Estimated by a model fitted to DFT

Q: What does ML-estimated HSE give for a phosphorus–silver defect pair (PSi–AgSi) in c-Si?
A: The association energy for (Ag_{Si}-P_{Si})• from Ag_{Si}× + P_{Si}• (energy cost of separating the pair) is 0.68 eV.

Task: estimate the estimated HSE result for an iron–beryllium defect pair (FeAl–BeAl) in wurtzite AlN (No. 186).
Answer: association energy for Fermi level in the middle of the gap (energy cost of separating the pair) 0.11 eV

Q: What does estimated HSE give for a nitrogen–hydrogen defect pair (N_{i}–H_{i}) in diamond (C)?
A: The association energy for (H_{i}-N_{i})• from H_{i}• + N_{i}× (energy cost of separating the pair) is 2.8 eV.

Q: What does ML-estimated HSE give for a carbon–carbon defect pair (C_{i}–C_{i}) in wurtzite GaN?
A: The association energy for (C_{i}-C_{i})× from C_{i}× + C_{i}× (energy cost of separating the pair) is 2.86 eV.

Q: What does surrogate HSE give for a carbon–vacancy defect pair (C_{i}–Va_{O}) in quartz (SiO2) (No. 154)?
A: The association energy for (Va_{O}-C_{i})′′ from Va_{O}× + C_{i}′′ (energy cost of separating the pair) is 1.44 eV.

Q: What does ML-HSE give for a tellurium–molybdenum defect pair (TeAs–MoGa) in zinc-blende GaAs (No. 216)?
A: The association energy for (Mo_{Ga}-Te_{As})• from Mo_{Ga}× + Te_{As}• (energy cost of separating the pair) is 0.26 eV.

Q: What does ML-predicted HSE give for a carbon–silver defect pair (CO–AgAl) in alpha-Al2O3 (No. 167) (remark: shallow levels aren't counted)?
A: The (-2/-3) thermodynamic transition level above the valence band edge is 5.18 eV.

Task: estimate the ML-r²SCAN result for Ta migration by the interstitial mechanism in SiC (F-43m) (3C, charge +5).
Answer: migration barrier 3.38 eV

Q: What does ML-estimated HSE give for a manganese–tungsten defect pair (Mn_{i}–W_{Ce}) in ceria (CeO2)?
A: The association energy for (W_{Ce}-Mn_{i})••• from W_{Ce}•• + Mn_{i}• (energy cost of separating the pair) is 0.77 eV.

Q: What does ML-HSE give for a molybdenum–iron defect pair (MoGa–FeGa) in β-Ga2O3 (No. 12)?
A: The association energy for (Fe_{Ga}-Mo_{Ga})′ from Fe_{Ga}′ + Mo_{Ga}× (energy cost of separating the pair) is 0.05 eV.

Q: What does estimated HSE give for a cobalt–scandium defect pair (Co_{i}–Sc_{Hf}) in polar orthorhombic HfO2 (No. 29)?
A: The association energy for (Sc_{Hf}-Co_{i})× from Sc_{Hf}′ + Co_{i}• (energy cost of separating the pair) is 0.42 eV.

Task: estimate the ML-estimated HSE result for an iron–calcium defect pair (Fe_{i}–Ca_{Ti}) in rutile TiO2 (No. 136) (remark: shallow levels aren't counted).
Answer: (0/-1) thermodynamic transition level above the valence band edge 2.04 eV

Q: What does ML-estimated HSE give for a nickel–lanthanum defect pair (Ni_{i}–La_{Zn}) in zinc-blende ZnTe (remark: shallow levels aren't counted)?
A: The (+2/+1) thermodynamic transition level above the valence band edge is 0.2 eV.

Task: estimate the ML-predicted HSE result for a scandium–gallium defect pair (ScHf–GaHf) in monoclinic HfZrO4 (No. 7) (chemically ordered alloy) (remark: shallow levels aren't counted).
Answer: (+1/0) thermodynamic transition level above the valence band edge 0.61 eV

Task: estimate the surrogate HSE result for a phosphorus–sodium defect pair (PO–NaLa) in A-La2O3.
Answer: association energy for (Na_{La}-P_{O})′′ from Na_{La}′′ + P_{O}× (energy cost of separating the pair) 0.49 eV

Q: What does surrogate HSE give for Nb on Mo's site next to a vacancy of Mo in 2H-MoS2 (P63/mmc) (remark: shallow levels aren't counted)?
A: The (-1/-2) thermodynamic transition level below the conduction band edge is 0.79 eV.